Learned estimates of DFT results for materials that may not exist (not first-principles results).

[ML-r2SCAN] Mg2NiB2 (P4/mbm): bulk modulus = 123 GPa
[ML-r2SCAN] O48 Sc7 W12 Zr1 (P1, triclinic), (001) surface plane: E_surf = 0.54 J/m^2
[ML-r²SCAN+rVV10] C6H4O2N2 (P-1, triclinic): hole mass = 4.5 m_0
[ML-HSE06 on a learned potential's paths] Ba5P3F (I4/mcm), Ba migration by the vacancy mechanism, charge: 2, path: the easiest: E_m = 0.60 eV
[ML-r2SCAN] SrAl2Br8 (P2/c): r2SCAN electronic dielectric constant = 2.88
[ML-r²SCAN with HSE06 band edges] Ge(100)/VNi2Ga interface (remark: this method failed a lab check): n-type Schottky barrier = 0.48 eV
[ML-r²SCAN+rVV10] Ta-terminated ε-Fe2N-type Ta2N(10−11)–Sr(111) interface (remark: this method failed a lab check): ideal work of separation (W_sep) = 2.23 J/m^2
[ML-r²SCAN+rVV10] BC:H glass (40 at.% B, 20 at.% C and 40 at.% H, ρ = 1.824 g/cm³) (remark: a learned potential made the glass): ΔE_f = 0.12 eV/atom
[ML-r²SCAN+rVV10] ordered Rb0.75Li0.25Br (P4/nmm, tetragonal) (remark: without LO-TO splitting): highest Γ-point phonon frequency = 316 cm-1
[ML-r2SCAN] Al7 Cu1 Fe14 Pd2 Zn8 (Imm2, orthorhombic): Drude plasma frequency = 3.97 eV
[ML-r2SCAN] Ag1 Rh1 Sc3 (Cmcm, orthorhombic): Drude plasma frequency = 3.29 eV
[ML-r²SCAN+rVV10] GaGeSe glass (atomic ratio Ga:Ge:Se = 23:61:16) (remark: a learned potential made the glass): density ρ = 5.18 g/cm³
[ML-r²SCAN with HSE06 band edges] Hf3 O12 Y4 (P-1, triclinic), Y vacancy defect (remark: further charges may be stable): (+1/0) CTL above the VBM = 1.25 eV
[ML-r2SCAN] Nb19.3Mg9.7Te4.3O66.7 glass (remark: a learned potential made the glass): static relative permittivity = 19.6
[ML-r2SCAN] In3Ir/a-ZrO2 gate stack (remark: a learned potential made the glass; this method failed a lab check): effective work function = 3.97 eV
[ML-r²SCAN+rVV10] Cl3 Cs2 K1 (P-3m1, trigonal): effective mass of electrons = 0.44 m_0